Estimates, from a fitted model

Columns: ML-estimated hardness [GPa]; ML-estimated Debye temperature θ_D [K]; ML-estimated enthalpy of formation [eV/at.]; ML-estimated volume per atom [Å³ per atom]
AgErSrS3 [Cmcm, #63]: 2.26, 263, -1.84, 23
Zr0.082Ti0.738Ta0.1Al1.08: 5.1, 496, -0.42, 16.5
AsBaS: 2.41, 224, -1.55, 29
HfAl0.65Au1.35: 5.4, 223, -0.61, 17.9
Fe4SiC4: 12.9, 624, 0.02, 9.3
VRbH2SO3: 1.66, 247, -1.63, 15.8
AlB3: 18.9, 905, -0.08, 8.8
IrSb0.8As0.2Te: 9.9, 295, -0.49, 21
Sr0.09Ca0.91Al2Ge2: 4.55, 364, -0.45, 22
Ba0.73Eu0.27Sn3Pt [I4mm, #107]: 3.13, 200, -0.71, 26
Nb2Sc [Fd-3m, #227]: 2.95, 228, -0.03, 19.8
SrGa3Ag3: 3.43, 249, -0.28, 21
Ta0.99Re0.01: 1.22, 255, -0.03, 18.1
Al0.32Ge1.68Ti: 6.1, 470, -0.53, 15.9
Nd3ReO8 [P21/c]: 7.8, 382, -3.12, 13.5
Al3ZnFeO: 7.3, 460, -0.87, 13.3